Estimates for ideal, clean interfaces

Ga(010) on top of OsB2(210) by estimated r2SCAN+rVV10 (remark: this method has passed no lab check, and failed one on pairs that react) -> W_sep 2.44 J/m^2
hexagonal V2AlC(0001) on tetragonal GeO2(100) by estimated r2SCAN+rVV10 (remark: this method failed a lab check: work of separation) -> W_sep 4.18 J/m^2
Au(001) on top of CeO2(110) by estimated r2SCAN+rVV10 (remark: this method failed a lab check: a work of adhesion's change between two substrates) -> W_sep 0.92 J/m^2
hexagonal MgB2(10-11) on tetragonal Zr3Te(110) by estimated r2SCAN+rVV10 -> W_sep 3.61 J/m^2
tetragonal TiAl3(001) on tetragonal NbIr(110) by estimated r2SCAN+rVV10 -> W_sep 4.3 J/m^2
tetragonal NbP(101) on hexagonal Mo2GaC(10-10) by estimated r2SCAN+rVV10 -> W_sep 2.46 J/m^2
tetragonal Cu2ZnGeSe4(001) on orthorhombic NaMgF3(101) by estimated r2SCAN+rVV10 -> W_sep 0.46 J/m^2
cubic PdAs2(111) on cubic Rb2O(111) by estimated r2SCAN+rVV10 (remark: this method failed a lab check: work of separation) -> W_sep 0.87 J/m^2
La(001) on SrMoO4(112) (scheelite structure) by estimated r2SCAN+rVV10 (remark: this method failed a lab check: a work of adhesion's change between two substrates) -> W_sep 1.34 J/m^2
TiSi2(021) (Cmcm) on hexagonal TaSi2(10-11) by estimated r2SCAN+rVV10 -> W_sep 3.03 J/m^2
Cmcm Fe3Al2Si4(001) on P6/mmm NdGa2(0001) by estimated r2SCAN+rVV10 -> W_sep 3.1 J/m^2
P21/m Ta2Se3(10-1) on P21/m Nb2Se3(10-1) by estimated r2SCAN+rVV10 -> W_sep 0.69 J/m^2
P21/m Nb2Se3(10-1) on P63/mmc BaAgSb(0001) by estimated r2SCAN+rVV10 (remark: this method failed a lab check: work of separation) -> W_sep 0.63 J/m^2
La(001) on top of Zr-ended SrZrO3(101) by estimated r2SCAN+rVV10 (remark: this method failed a lab check: a work of adhesion's change between two substrates) -> W_sep 1.68 J/m^2
hexagonal YCu5(11-21) on rhombohedral La4Ti3O12(0001) by estimated r2SCAN+rVV10 (remark: this method failed a lab check: work of separation) -> W_sep 1.45 J/m^2
Ni(001) on top of PbWO4(101) by estimated r2SCAN+rVV10 (remark: this method failed a lab check: a work of adhesion's change between two substrates) -> W_sep 1.02 J/m^2
Pm-3m BaMoO3(100) on Fm-3m GeTe(100) by estimated r2SCAN+rVV10 (remark: this method failed a lab check: work of separation) -> W_sep 1.13 J/m^2
Fd-3m YRh2(100) on Pm-3m TbMg(100) by estimated r2SCAN+rVV10 -> W_sep 3.61 J/m^2
cubic SrMg(100) on cubic LiI(110) by estimated r2SCAN+rVV10 (remark: this method failed a lab check: work of separation) -> W_sep 0.49 J/m^2
orthorhombic ZrSi(001) on rhombohedral YOF(01-12) by estimated r2SCAN+rVV10 (remark: this method failed a lab check: work of separation) -> W_sep 1.17 J/m^2
hexagonal Zr2InN(10-10) on cubic LiTl(110) by estimated r2SCAN+rVV10 -> W_sep 1.34 J/m^2
Pmmn Cu3Sn(001) on P42/mnm RuO2(110) by estimated r2SCAN+rVV10 -> W_sep 1.49 J/m^2
P63/mmc Mo2GaC(0001) on R-3m MoB2(01-12) by estimated r2SCAN+rVV10 -> W_sep 4.53 J/m^2
cubic PrMg(100) on cubic Rb3AuO(100) by estimated r2SCAN+rVV10 (remark: this method failed a lab check: work of separation) -> W_sep 0.98 J/m^2